{"compound": "Mg2Si2As3P", "space_group": "C2", "system": "O on P's site", "method": "ML-HSE06", "remark": "further charges may be stable", "acceptor ionization energy (0/-) [eV]": 1.21}
{"compound": "Ba4Ga2O9", "space_group": "P-1", "method": "ML-r2SCAN", "hole effective mass [m_e]": 10.2}